* La4Ga6O15 in No. 46: ML-hybrid DFT (HSE06) static permittivity 20.6